Estimates for ideal, clean interfaces

barium molybdate (001) (I4_1/a) deposited on MgAs4 (100) (P4_12_12) | ML-r²SCAN+rVV10 | work of separation: 0.52 J/m²
barium bromide (101) (Pnma) deposited on potassium tetrachloropalladate(II) (111) (P4/mmm) | ML-r²SCAN+rVV10 | work of separation: 0.31 J/m²
SrHg (110) (Pm-3m) deposited on YPd3 (100) (Pm-3m) | ML-r²SCAN+rVV10 | work of separation: 2.66 J/m²
SrMg2Sb2 (10-11) (P-3m1) deposited on bismuth trifluoride (100) (Pnma) | ML-r²SCAN+rVV10 | work of separation: 0.82 J/m²
MgAg (111) (Pm-3m) deposited on iron (110) (Im-3m) | ML-r²SCAN+rVV10 | work of separation: 2.62 J/m²
LaPd3 (110) (Pm-3m) deposited on Fe3Al2Si4 (010) (Cmcm) | ML-r²SCAN+rVV10 | work of separation: 3.73 J/m²
P4/mmm TiAl(110) on Im-3m Li(110) | ML-r²SCAN+rVV10 | work of separation: 1.75 J/m²
potassium iodide (110) (Fm-3m) deposited on CaZn2P2 (0001) (P-3m1) | ML-r²SCAN+rVV10 | work of separation: 0.32 J/m²
calcium (111) on a magnesium oxide (001) substrate | ML-r²SCAN+rVV10 (remark: this method failed a lab check: a work of adhesion's change between two substrates) | work of separation: 0.33 J/m²
BaPd (010) (Cmcm) deposited on lead sesquioxide (10-1) (P2_1/c) | ML-r²SCAN+rVV10 (remark: this method failed a lab check: work of separation) | work of separation: 1.84 J/m²
C2/m As2Te3(100) on Pnma BaBr2(001) | ML-r²SCAN+rVV10 | work of separation: 0.23 J/m²
dititanium nitride (210) (P4_2/mnm) deposited on tantalum nitride (100) (Fm-3m) | ML-r²SCAN+rVV10 | work of separation: 3.75 J/m²
Hf2Ge (112) (I4/mcm) deposited on YPt2 (111) (Fd-3m) | ML-r²SCAN+rVV10 | work of separation: 4.31 J/m²
NdCd (111) (Pm-3m) deposited on dimolybdenum carbide (010) (Pbcn) | ML-r²SCAN+rVV10 | work of separation: 3.49 J/m²
beryllium silicon nitride (010) (Pna2_1) deposited on germanium dioxide (01-11) (P3_121) | ML-r²SCAN+rVV10 | work of separation: 1.69 J/m²
Sc5Ge3 (0001) (P6_3/mcm) deposited on TiRe (111) (Pm-3m) | ML-r²SCAN+rVV10 | work of separation: 4.63 J/m²